Estimates, from a fitted model

Columns: ML-estimated thermal expansion coefficient α [10⁻⁶/K]; ML-estimated formation enthalpy [eV/atom]
La0.4Nd1.6Si2O7 = 8 -3.56
RbCrBr6Hg = 30 -1.09
CaIr2O4 = 8 -1.52
Al1.977Fe0.0263Lu0.0017Si0.995O5 = 7.0 -3.36
Hf0.98Ti0.02C0.94 (Fm-3m) = 7.2 -1.09
Ca4YGa3O10 = 7.5 -2.99
Cu0.77Mn0.23SeO3 = 15 -1.04
Cr2Co0.7Ni0.3O4 = 7.9 -2.11